formula & space group & case & functional & remark & result \\
\hline
β-Ga2O3–β-ScGaO3 heterointerface on a (001) β-Ga2O3 substrate & - & - & an ML model of a dielectric-dependent hybrid with spin–orbit coupling & this method failed a lab check & valence band step from β-ScGaO3 to β-Ga2O3 -0.01 eV \\
Be4B/6H-SiC(000-1) metal-semiconductor junction & - & - & ML-DFT (r2SCAN) & - & interfacial energy σ 1.87 J m⁻² \\
amorphous Al0.47Si0.38Hf0.15Ox & - & - & ML-r²SCAN+rVV10 & a learned potential made the glass & material density 3.80 g/cm³ \\
Rb6Sb2AsP & P21/c, no. 14 & antimony antisite on the phosphorus site & ML-r²SCAN+rVV10 with HSE06 band edges & further charges may be stable & trap level Et − Ev (+1/0) 0.20 eV \\